{"compound": "PbSnO3/NaNb0.75Sb0.25O3 heterostructure on a (001) PbZr0.75Sn0.25O3 substrate", "method": "an ML model of a dielectric-dependent hybrid+SOC", "remark": "this method failed a lab check", "ΔEc (NaNb0.75Sb0.25O3 relative to PbSnO3) [eV]": -0.44}
{"compound": "LaAl0.5In0.5O3/AgSbO3 on SrTiO3(001)", "method": "an ML model of a dielectric-dependent hybrid+SOC", "remark": "this method failed a lab check", "ΔEc (AgSbO3 relative to LaAl0.5In0.5O3) [eV]": -4.04}